Estimates for ideal, clean interfaces

## Pm-3m NbRh3(110) on I41/a AgTcO4(001)
estimated r2SCAN+rVV10 results
remark: this method failed a lab check: work of separation
work of separation per unit area: 2.56 J/m²

## Pnma SrCO3(101) on Pna21 CdP2(010)
estimated r2SCAN+rVV10 results
work of separation per unit area: 0.55 J/m²

## TaC (100) (Fm-3m) on a CuAl2 (101) (I4/mcm) substrate
estimated r2SCAN+rVV10 results
work of separation per unit area: 1.86 J/m²

## Cu (111) (Fm-3m) on a RbCaF3 (110) (Pm-3m) substrate
estimated r2SCAN+rVV10 results
remark: this method failed a lab check: work of separation
work of separation per unit area: 0.56 J/m²

## LaCuO3 (10-14) (R-3c) on a Ta3B2 (110) (P4/mbm) substrate
estimated r2SCAN+rVV10 results
work of separation per unit area: 5.81 J/m²

## Pm-3m TiRu(100) on P-3m1 BaMg2As2(0001)
estimated r2SCAN+rVV10 results
remark: this method failed a lab check: work of separation
work of separation per unit area: 2.33 J/m²

## MgCu2 (111) (Fd-3m) on a CuI (0001)B (P6_3mc) substrate
estimated r2SCAN+rVV10 results
remark: this method failed a lab check: work of separation
work of separation per unit area: 0.89 J/m²

## Fd-3m ZrW2(110) on I4/mmm MoSi2(101)
estimated r2SCAN+rVV10 results
work of separation per unit area: 4.83 J/m²

## MnPt (001) (P4/mmm) on a TaSi2 (0001) (P6_422) substrate
estimated r2SCAN+rVV10 results
work of separation per unit area: 4 J/m²

## W (100) (Im-3m) on a CoSn (10-10) (P6/mmm) substrate
estimated r2SCAN+rVV10 results
work of separation per unit area: 4.24 J/m²

## ThP (100) (Fm-3m) on a Fe2B (101) (I4/mcm) substrate
estimated r2SCAN+rVV10 results
work of separation per unit area: 2.69 J/m²

## NbIr (101) (P4/mmm) on an Y2C (0001) (R-3m) substrate
estimated r2SCAN+rVV10 results
work of separation per unit area: 3.16 J/m²

## TaO2 (110) (P4_2/mnm) on a HfH2 (101) (I4/mmm) substrate
estimated r2SCAN+rVV10 results
work of separation per unit area: 1.9 J/m²

## Fe (100) (Im-3m) on a VRh3 (100) (Pm-3m) substrate
estimated r2SCAN+rVV10 results
work of separation per unit area: 5.05 J/m²

## Pd (111) (Fm-3m) on a Ti3InN (110) (Pm-3m) substrate
estimated r2SCAN+rVV10 results
work of separation per unit area: 5.12 J/m²

## P42/mnm IrO2(100) on R-3c LaCuO3(11-20)
estimated r2SCAN+rVV10 results
work of separation per unit area: 3.3 J/m²